Estimates from a network trained on simulations (not calculations).

Calculations on the (010) surface of CdGa3AsTe4 in P1 with ML-r²SCAN yield a surface energy of 0.4 J/m2. With ML-r²SCAN, we obtain for the (20-1) surface of Li2Zr30Cu3Ir3Pd2 in P2/m a surface energy of 1.7 J/m2. Calculations on the (100) surface of RaTiSi2O7 in P21/c with ML-r²SCAN yield a surface energy of 0.8 J/m2. Calculations on the (010) surface of Cd2InPS2 in Imm2 with ML-r²SCAN yield a surface energy of 0.5 J/m2. Calculations on the (20-3) surface of SmAcMg2O5 in Cc with ML-r²SCAN yield a surface energy of 1.3 J/m2. Calculations on the (011) surface of CaGa3CuTe8Pb2 in P212121 with ML-r²SCAN yield a surface energy of 0.3 J/m2. Calculations on the (010) surface of NiGeO3 in Pbcn with ML-r²SCAN yield a surface energy of 1.1 J/m2. Calculations on the (011) surface of SrYAlS4 in P21/m with ML-r²SCAN yield a surface energy of 0.5 J/m2. Calculations on the (111) surface of Mg5Zr3 in Cmmm with ML-r²SCAN+rVV10 yield a surface energy of 1.3 J/m2. Calculations on the (111) surface of Sr3Rh4Bi4 in I-43m with ML-r²SCAN yield a surface energy of 0.8 J/m2. With ML-r²SCAN, we obtain for the (0001) surface of SrDyZn4 in P6/mmm a surface energy of 0.9 J/m2. Calculations on the (110) surface of Na3TaO4 in C2/m with ML-GGA-PBEsol yield a surface energy of 0.7 J/m2.